Machine-learning estimates.

ML-r²SCAN run on lanthanum manganese silver carbide (La₂MnAgC) (space group P4/mmm), neutral C vacancy (V_C), C-rich regime finished: formation energy = 1.26 eV
ML-GGA-PBEsol run on strontium calcium palladium arsenide (Sr₂CaPd₃As₄) (space group P-4m2), neutral As vacancy (V_As), As-rich regime finished: formation energy = 1.50 eV
ML-r2SCAN+rVV10 run on Pnma IrGe(001) on P63/mmc Hf(0001), fit 2 (remark: this method failed a lab check) finished: work of interfacial separation = 4.27 J m-2
ML-r²SCAN run on lithium iron osmium oxide (Li₄FeOsO₆) (space group C2) finished: effective hole mass = 6.6 m0
ML-r²SCAN run on Si(110)/CuAl interface, with interfacial Be finished: γ_int = 1.13 J m-2
ML-r²SCAN run on non-crystalline Ni₈₅B₇Ta₃Zr₅ (remark: a learned potential made the glass) finished: formation energy per atom = -0.05 eV/atom
ML-HSE06 run on Mg₆GeO₈ (space group Fm-3m), Mg-site Sr (Sr_Mg) (remark: further charges may be stable) finished: (0/-1) charge transition level above the VBM = 6.32 eV
ML-r²SCAN run on FeIrPt6 (space group I4/mmm) finished: E_f = -0.14 eV/atom
ML-r2SCAN+rVV10 run on two-layer GeRuSe₄ (remark: this method failed a lab check) finished: interlayer separation energy = 0.339 J m-2
ML-r2SCAN+rVV10 run on 77.3ZnO–10.3SnO₂–9.3SiO₂–3.1In₂O₃ glass (mol%) (remark: a learned potential made the glass) finished: formation energy per atom = -1.77 eV/atom
ML-GGA-PBEsol run on SrHfZrSn₃PtAl₂ (space group Pmmn) finished: bulk modulus B = 84 GPa
ML-HSE06 run on YMgLaSe4 (space group Imma) finished: estimated electronic band gap = 2.15 eV
ML-r2SCAN+rVV10 run on K₅NaAs₇Br₂₇ (space group P2₁), (201) slab finished: surface energy per unit area = 0.18 J m-2
ML-r²SCAN run on zirconium titanium oxide (Zr₃TiO₈) (space group P2/c) finished: E_f = -3.64 eV/atom
ML-r2SCANh run on K2CaSiO4 (space group Pca21) finished: estimated electronic band gap = 5.36 eV
ML-r2SCANh run on yttrium protactinium telluride (YPaTe₄) (space group R-3m) finished: static relative permittivity = 24.1
ML-r2SCAN+rVV10 run on HgMoN2 (space group P63/mmc), (10-11) surface finished: surface energy per unit area = 1.76 J m-2
ML-r²SCAN run on tetragonal Na₂ZnSnS₄, (301) slab finished: surface energy per unit area = 0.46 J m-2
ML-r²SCAN run on Ni11In6S3 (space group I4/mcm), Ni and In on each other's sites, charge: 0 finished: energy cost of swapping two nearby atoms = 1.88 eV
ML-HSE06 + spin-orbit coupling run on interface of In₀.₄₃₇₅Al₀.₅₆₂₅As₀.₀₆₂₅P₀.₄₃₇₅Sb₀.₅ with AlP₁₋ₓSbₓ (x = 0.6875) on Hg₀.₅Cd₀.₅S(110) (remark: this method failed a lab check) finished: band offset CBM(AlP₀.₃₁₂₅Sb₀.₆₈₇₅) − CBM(In₀.₄₃₇₅Al₀.₅₆₂₅As₀.₀₆₂₅P₀.₄₃₇₅Sb₀.₅) = -0.09 eV
ML-HSEsol run on PClF₂ (space group Ama2) finished: static relative permittivity = 3.69
ML-r²SCAN run on scandium zirconium gold nitride (ScZr₂AuN) (space group P2/m) finished: Drude plasma energy ħΩ_p = 2.92 eV
ML-r2SCAN with HSE06 band edges run on silver hafnium oxide (Ag₂HfO₃) (space group Cc), O vacancy (V_O) (remark: further charges may be stable) finished: (+1/0) charge transition level above the VBM = 1.41 eV
ML-r2SCAN+rVV10 run on half-Heusler lithium zinc phosphide finished: effective hole mass = 0.43 m0
ML-DD-RSH-CAM with spin-orbit coupling run on GdWN3 (space group Pna21) finished: estimated electronic band gap = 1.80 eV
ML-r2SCAN+rVV10 run on tetragonal CdZnTe₂(100) [zincblende (110)] on a monoclinic TiS₃(001) substrate (remark: this method failed a lab check) finished: work of interfacial separation = 0.23 J m-2
ML-HSE06 run on CsSCN (cesium thiocyanate) (space group Pnma), interstitial H (Hᵢ) (remark: further charges may be stable) finished: (+1/0) charge transition level above the VBM = 2.74 eV
ML-r2SCAN with hybrid band edges run on HfₓZr₁₋ₓO₂ (x = 0.8)–WSe₂ monolayer interface (remark: a learned potential made the glass; this method failed a lab check) finished: conduction-edge offset (Hf₀.₈Zr₀.₂O₂ minus WSe₂) = 1.42 eV
ML-r²SCAN run on crystalline V₃MoN₄/HfSiO₄ gate stack (remark: a learned potential made the glass) finished: unrelaxed work of separation = 1.01 J m-2
ML-HSE06 + spin-orbit coupling run on In0.4375Ga0.5625As0.25P0.75/MgS0.8125Se0.1875 on AlSb(110) (remark: this method failed a lab check) finished: band offset CBM(MgS₀.₈₁₂₅Se₀.₁₈₇₅) − CBM(In₀.₄₃₇₅Ga₀.₅₆₂₅As₀.₂₅P₀.₇₅) = 0.99 eV
ML-r2SCAN with hybrid band edges run on Zn₀.₆Zr₀.₄O₀.₈₅N₀.₃₇–4H-SiC interface (remark: a learned potential made the glass; this method failed a lab check) finished: conduction-edge offset (Zn₀.₆Zr₀.₄O₀.₈₅N₀.₃₇ minus 4H-SiC) = -0.70 eV
ML-r²SCAN run on CaAu(BF₄)F₆ (space group R-3), neutral F vacancy (V_F), F-rich regime finished: formation energy = 2.35 eV